Y4CSeS2 (P2/m, monoclinic) by ML-DFT-r2SCAN -> formation energy -1.86 eV per atom